Rough figures, taken from calculations and perturbed at random.

For the complex binding energy for (O_N-V_Al)⁰ from O_N⁺¹ + V_Al⁻¹ (isolated defects minus complex) for oxygen at the nitrogen position complexed with an aluminum-site vacancy (ON–VAl) in AlN (remark: v_Al can rearrange into a lower defect), the approximate r²SCAN value is about 1.99 eV.
In the approximate r2SCAN with hybrid band edges description of amorphous Zn0.9Si0.1O1.1 on GaN (remark: a learned potential made the glass; this method failed a lab check: barrier for electrons), the electron injection barrier is about -0.15 eV.
In the case of Pm-3m LiTl(110) on R-3c RhF3(01-12) (remark: this method failed a lab check: work of separation), the work of separation W_sep from approximate r2SCAN+rVV10 is about 3.6 J/m^2.
Turning to the junction between GaAsSb (Sb fraction 0.125) and InGaP (In fraction 0.375) (substrate: GaAs(001)), the approximate HSE06 + SOC valence band offset E_v(GaAs₀.₈₇₅Sb₀.₁₂₅) − E_v(In₀.₃₇₅Ga₀.₆₂₅P) amounts to about 0.77 eV.
Note that the approximate HSE06 + SOC impurity segregation energy from the bulk for substitutional Sn on Si site 2 (2 Ti and 2 Si neighbors) in layer 1 of the a-Ti₀.₅₀Si₀.₅₀/Si interface (sample 10) is about -0.74 eV.
Note on diffusion of interstitial chlorine in GaAs (singly negative): 3D migration barrier with approximate HSE06 is 0.48 eV.
When C on N's site next to S on N's site in wurtzite AlN (P63mc) (remark: at or just beyond a band edge in HSE06) is treated with approximate PBE0, the E(0/-1) - E_VBM is about 6.1 eV.
[approximate r²SCAN] The ΔE_seg per defect for a Σ5(210) grain boundary in Cu with C in hole 1, in a 2-fold cell is about -1.1 eV.
The approximate r²SCAN data give the energy difference ΔE for Ge-site substitution in the first Si₀.₅Ge₀.₅ atomic layer, measured from the main interface site for Se in place of Ge or Si at the interface of Si0.5Ge0.5 on Ge(001) (1.55×10¹⁴ per cm²) (remark: the alloy is an ordered stand-in) as about -0.1 eV.
At the approximate r²SCAN level, the ΔE for solute transfer (bulk GaAs → bulk AlAs) for the AlAs/GaAs(001) heterojunction with an interfacial C_As defect (1.56×10¹⁴ cm⁻²) is -0.4 eV.
With approximate r2SCAN (VASP, unrelaxed, k points: 2), the impurity segregation energy from the bulk for the P-on-Ge defect in atomic layer 3 (site 1, next to 4 Ge atoms) of the Ge/amorphous Ti₀.₅₀Ge₀.₅₀ junction, sample 2 is about -0.41 eV.
Q: What is the approximate HSE06 complex binding energy for E_F at midgap (isolated defects minus complex) for a gallium-on-arsenic antisite complexed with a gallium-on-arsenic antisite (GaAs–GaAs) in GaAs? A: about 0.61 eV.
The E_mig within the (0 0 1) plane that approximate r²SCAN assigns to Fe migration by the interstitial mechanism in MoS2 (P63/mmc, bulk 2H, charge 0, unpaired electrons: 2) (remark: By the program's test, r2SCAN's top is a crossing of two electronic states, and not a smooth saddle; In r2SCAN, at the highest saddle, 1.0 electrons are in levels that lie above the host's conduction edge or under 0.15 eV below it, so they may be the host's, and the defect may not hold this charge there) is 0.27 eV.
For reference, the approximate r2SCAN (VASP, relaxed) electron barrier height shift for the C-doped a-Ti₀.₃₃(Si,Ge)0.67/Si₀.₅Ge₀.₅ contact stack (sample 2, dopant substituted for Ge at site 9 of the amorphous film, local environment of 7 Ti and 1 Si) is about -0.03 eV.
In the case of carbon at the oxygen position complexed with zirconium at the hafnium position (CO–ZrHf) in HfO₂ (Pca2₁), the relative energy of the most stable configuration found at 4.22 Å separation (q = -2, closest pair set to zero) from approximate r²SCAN is 0.0 eV.
In the case of Ca migration by the vacancy mechanism in GaP (F-43m, zinc-blende, on Ga's site, paired with a vacancy of Ga, charge -4) (remark: The guest and the vacancy have formal charges of one sign, so they may repel, and be kept together only by the definition; The r2SCAN search in 216 sites also met a path whose top is at only about 1.9 eV), the 3D migration barrier from approximate r²SCAN is 1.8 eV.
With the approximate HSE06 functional, the E(+1/0) - E_VBM for substitutional germanium complexed with substitutional selenium (GeSi–SeSi) in Si works out to about 1.04 eV.
